Formula  Space group  System  Method  Remark  Result
MgRuO4  P2/c  Mg migration by the vacancy mechanism, charge: 2, path: the easiest  ML-r2SCAN on a learned potential's paths  -  activation energy for migration 1.51 eV
SnTe  No. 62  Ti replacing Sn, Δμ at the growth limit of lowest defect ΔHf  ML-r2SCAN+rVV10 with HSE06 band edges  further charges may be stable  formation energy (EF = Eg/2) 1.36 eV
MoPt3Zn2  P4/mmm  (001) surface  ML-RPBE  -  RPBE adsorption energy of C 3.09 eV
Zr0.9La0.1O1.95 on top of Si  -  -  ML-r2SCAN with hybrid band edges  a learned potential made the glass; this method failed a lab check  electron barrier height 1.22 eV
IrRu3In6LaTe6  No. 148  -  ML-r2SCAN meta-GGA  -  incompressibility 89 GPa
BaSr2F7  No. 15  -  ML-r2SCAN meta-GGA  -  average electron effective mass 15.6 m_e
Ni14MgMn  No. 123  -  ML-r2SCAN meta-GGA  -  Drude plasma energy ħΩ_p 5.29 eV
ZnGeAs2  No. 122  As vacancy  ML-r2SCAN with HSE06 band edges  further charges may be stable  (0/+1) donor level above the valence band 0.17 eV
SrHfO3(001) (Pnma) deposited on BaWO4(001) (I41/a)  -  -  ML-r2SCAN+rVV10 with HSE06 band edges  -  barrier height for holes going from SrHfO3 to BaWO4 1.09 eV
SnMg3Rb2P4  No. 8  -  ML-G0W0 with spin-orbit coupling  -  predicted energy gap 1.29 eV
Mo15Sc6Hf16Rb3N26  No. 1  -  ML-DFT-LDA  -  predicted energy gap 0.00 eV
Cr2CuBiO8  No. 230  -  ML-r2SCAN+U  -  predicted energy gap 0.43 eV
Th(110) (Fm-3m)/InAlSb2(112) (P-4m2) [zincblende (110)] stack  -  -  ML-r2SCAN+rVV10 with HSE06 band edges  this method failed a lab check  φBn 0.54 eV
ordered CaGe0.5Si0.5N2  No. 7  (11-1) surface plane  ML-r2SCAN meta-GGA  -  γ_surf 1.47 J/m²
Hf-terminated SrHfO3(101) (orthorhombic perovskite structure) covered by Tl(0001)  -  -  ML-r2SCAN+rVV10 with HSE06 band edges  -  φBn 2.36 eV
La21.4Hf8.1Zn6.9Si4O52.5N7.2 glass  -  -  ML-r2SCAN+rVV10  a learned potential made the glass  formation energy -3.15 eV per atom
Ni5Ga3 on SiGe(001)  -  -  ML-r2SCAN meta-GGA  -  specific interface energy γi 0.60 J/m²
Al23.2Sr15.1Y4.7O57 glass  -  -  ML-r2SCAN+rVV10  a learned potential made the glass  formation energy -3.32 eV per atom
PtNa2Se2  No. 36  I replacing Se  ML-HSE06 hybrid DFT  further charges may be stable  (0/+1) donor level above the valence band 1.30 eV
Ac2P3N7  No. 15  -  ML-G0W0 with spin-orbit coupling  -  predicted energy gap 4.73 eV
PdTe2/1L phosphorene junction  -  -  ML-r2SCAN+rVV10  -  work per unit area to rigidly separate the interface 0.33 J/m²
BaGeO3  No. 19  Cl replacing O  ML-HSE06 hybrid DFT  further charges may be stable  (0/+1) donor level above the valence band 3.89 eV
Sn4O7H  No. 44  (010) surface plane  ML-r2SCAN meta-GGA  -  γ_surf 0.37 J/m²
Ti9N  No. 166  -  ML-r2SCAN meta-GGA  -  elastic shear modulus 55 GPa
CdB12H12  No. 9  -  ML-r2SCAN and r2SCAN+rVV10  -  static k value 4.79
amorphous Ti83Mg11B6 oxynitride with 5% N  -  -  ML-r2SCAN+rVV10  a learned potential made the glass  mass density (ρ) 3.82 g/cc
Ge3Te2O12  No. 148  Ge diffusion via vacancies, ion charge: 1, path: the easiest  ML-HSE06 on a learned potential's paths  -  activation energy for migration 2.19 eV
SnO  No. 186  neutral O vacancy, O-rich growth conditions  ML-r2SCAN+U  -  formation energy E_f 4.12 eV
Cu12Ge3S8  No. 225  -  ML-HSE06 hybrid DFT  -  predicted energy gap 1.17 eV
GaLiO2  No. 15  (20-1) surface plane  ML-r2SCAN+rVV10  -  E_vac − E_VBM 6.27 eV
NaAsTeO6  No. 74  (101) surface plane  ML-r2SCAN meta-GGA  -  E_vac − E_VBM 5.86 eV
amorphous Sb31Ge16Te53  -  -  ML-r2SCAN+rVV10  a learned potential made the glass  mass density (ρ) 5.77 g/cc